Machine-learning estimates, not calculations

| Formula | Theory | Remark | Result |
|---|---|---|---|
| orthorhombic ZrGe₂(010) grown on rhombohedral MnTiO₃(011̄2) | ML-estimated r2SCAN+rVV10 | this method failed a lab check: work of separation | ideal work of separation (W_sep) 2.25 J m-2 |
| cubic NaBr(100) grown on tetragonal NdOBr(001) | ML-estimated r2SCAN+rVV10 | - | ideal work of separation (W_sep) 0.33 J m-2 |
| orthorhombic BaPdS₂(110) grown on rhombohedral Sb₂TeSe₂(0001) | ML-estimated r2SCAN+rVV10 | - | ideal work of separation (W_sep) 0.35 J m-2 |
| rhombohedral TlBiS₂(101̄1) grown on tetragonal BaSe₃(100) | ML-estimated r2SCAN+rVV10 | - | ideal work of separation (W_sep) 0.62 J m-2 |
| tetragonal MoO₂(101) grown on rhombohedral NaBiO₃(0001) | ML-estimated r2SCAN+rVV10 | this method failed a lab check: work of separation | ideal work of separation (W_sep) 2.48 J m-2 |
| R-3c GaF3(01-12) on R-3m MgCN2(01-12) | ML-estimated r2SCAN+rVV10 | - | ideal work of separation (W_sep) 0.77 J m-2 |
| P63/mmc La(0001) on Pmc21 ScAlN2(010) [wurtzite (10-10)] | ML-estimated r2SCAN+rVV10 | this method failed a lab check: work of separation | ideal work of separation (W_sep) 2.07 J m-2 |
| Be(0001)/Sn-ended Zr₂SnC(0001) | ML-estimated r2SCAN+rVV10 | this method has passed no lab check, and failed one on pairs that react | separation work 1.8 J m-2 |